Estimates, from a fitted model

# ML-estimated modulus of compression [gigapascals]; ML-estimated linear thermal expansion coefficient [ppm/°C]; ML-estimated enthalpy of formation [eV/atom]
Er2Ni3Al6 110, 12, -0.63
Co0.1675Ir0.5025Se2 90, 11, -0.38
K4Si24 (Cmcm, no. 63) 80, 9, -0.07
LaO2 150, 13, -3.3
SrMnF9 27, 21, -2.4
TiC0.9016N0.0784 240, 8, -1.0
B3Au4 150, 12, 0.19
Na2Se5 18, 30, -0.54
FeSe12 18, 26, -0.04
MgGeAs2 63, 5.2, -0.34
CeTa2 90, 5.5, -0.03
CrTeCl 24, 18, -0.8
Zn0.96Ni0.04O 140, 4.8, -1.8
CeSc2O6 180, 9, -3.6
CeGeO4 (I41/amd, no. 141) 170, 5.2, -2.8
VNiGa 160, 12, -0.32